tetragonal V$_{2}$Ga$_{2}$Fe$_{4}$Pt$_{5}$Rh$_{5}$ in P4/mmm by ML-DFT-r2SCAN -> luminous transmittance of a 10 nm thick film 12 %
tetragonal ZrNi$_{4}$Si$_{2}$ in P4$_{2}$/mnm by ML-DFT-r2SCAN -> crystal binding energy relative to isolated atoms 5.5 eV per atom
tetragonal Sc$_{3}$ZnAg$_{2}$ in P4/mmm by ML-DFT-r2SCAN -> Fermi-level density of states g(E$_{F}$) in the presence of SOC 0.7 per eV per atom
trigonal La$_{15}$Zr$_{10}$Cu$_{9}$Rh$_{6}$ in P$\bar{3}$m1 by ML-DFT-r2SCAN -> absorption cross section per unit volume of a small sphere in water from 700 to 1350 nm 4.4 μm²/μm³